Crystal	Theory	Remark	Band offset CBM(second layer) − CBM(first layer) [eV]
Si0.46875Ge0.53125/Si0.28125Ge0.71875 on GaAs(110)	ML-HSE06+SOC	this method failed a lab check	0.10
AlP/MgS0.125Se0.3125Te0.5625 on InP(001)	ML-HSE06+SOC	this method failed a lab check	0.89
CdMgSe (Cd fraction 0.875)/ZnTe interface, coherently strained to (110)-oriented MgSe	ML-HSE06+SOC	this method failed a lab check	1.36
AlGaAs (Al fraction 0.1875)/ZnSeTe (Te fraction 0.625) interface, coherently strained to (001)-oriented InP	ML-HSE06+SOC	this method failed a lab check	0.58
SiSn (Sn fraction 0.125)/SiSn (Sn fraction 0.03125) interface, coherently strained to (110)-oriented Ge	ML-HSE06+SOC	this method failed a lab check	-0.11
CdTe/MgS0.25Se0.4375Te0.3125 on ZnTe(001)	ML-HSE06+SOC	this method failed a lab check	0.52
InAlSb (In fraction 0.1875)/InAs interface, coherently strained to (001)-oriented In0.4375Ga0.5625Sb	ML-HSE06+SOC	this method failed a lab check	-1.53
InGaAs (In fraction 0.8125)/In0.25Al0.75As0.875Sb0.125 interface, coherently strained to (110)-oriented InP	ML-HSE06+SOC	this method failed a lab check	0.87
InAs/In0.3125Al0.625Ga0.0625Sb interface, coherently strained to (001)-oriented GaSb	ML-HSE06+SOC	this method failed a lab check	1.40
In0.5Ga0.5As0.875P0.125/InGaP (In fraction 0.8125) interface, coherently strained to (001)-oriented GaAs	ML-HSE06+SOC	this method failed a lab check	0.21
InGaAs (In fraction 0.5)/InGaAs (In fraction 0.0625) interface, coherently strained to (110)-oriented InP	ML-HSE06+SOC	this method failed a lab check	-0.02
In0.125Al0.8125Ga0.0625N/GaN interface, coherently strained to (10−10)-oriented Cd0.0625Zn0.9375O	ML-HSE06+SOC	this method failed a lab check	-0.49
InAlAs (In fraction 0.75)/Al0.75Ga0.25As0.25Sb0.75 interface, coherently strained to (001)-oriented GaSb	ML-HSE06+SOC	this method failed a lab check	0.96
InGaAs (In fraction 0.8125)/GaAsSb (Sb fraction 0.8125) interface, coherently strained to (001)-oriented InP	ML-HSE06+SOC	this method failed a lab check	0.83
In0.0625Al0.9375As0.3125Sb0.6875/InAs interface, coherently strained to (001)-oriented GaSb	ML-HSE06+SOC	this method failed a lab check	-1.24
Cd0.4375Mg0.5625S0.4375Te0.5625/Hg0.3125Cd0.5Mg0.1875S0.875Se0.125 interface, coherently strained to (001)-oriented ZnTe	ML-HSE06+SOC	this method failed a lab check	-1.00